Estimates, from a fitted model

Table. ML-estimated melting temperature [kelvin].
EuBi, 1506
SAs<sub>2</sub>, 632
Tm<sub>4</sub>Al<sub>4</sub>Au<sub>2</sub>O<sub>15</sub>, 1848
Ir<sub>8</sub>Rh, 2508
LiCdHgBr<sub>5</sub>, 593
YbB, 1866
cubic YbBi (Fm-3m), 1568
LaNi1.9Pt0.1, 1341
Rb<sub>2</sub>Ni<sub>3</sub>I<sub>8</sub>, 781
Ta<sub>22</sub>W, 3128
Co₃PrRb₆F₁₅, 1095
CsZn3Br6Cl, 663
TaI5, 659
LaGa, 1420
SnPt<sub>2</sub>, 1537
B<sub>4</sub>N, 2244
PbZn₂CsCl₇, 694
Nb<sub>5</sub>P<sub>3</sub>, 2432
Mg<sub>2</sub>ZrSi<sub>2</sub>, 1689
K<sub>3</sub>CuBr<sub>5</sub>, 736
CuW, 1829
Cd<sub>0.85</sub>Hg<sub>0.15</sub>Se, 1366
Dy3K3Sb4, 1502
EuCdAsS<sub>4</sub>, 1086
Si2Ag6S7, 1071
trigonal K<sub>3</sub>Bi<sub>1.86</sub>Sb<sub>0.14</sub>Br<sub>9</sub> (P-3m1), 808
I<sub>2</sub>O<sub>7</sub>, 465
TiZn, 1397
Ni<sub>2</sub>SnMo, 1515
Sr<sub>3</sub>Si, 1095
RbDySe<sub>2</sub>, 1716
Ir0.79Sn0.21O2, 1742